Mn2Al (Cmmm) was studied in ML-r2SCAN meta-GGA, where its ν equals 0.188.
Within ML-r2SCAN meta-GGA, Rh2PtGeBi2 (P63/mmc, #194) is found to have a ν of 0.373.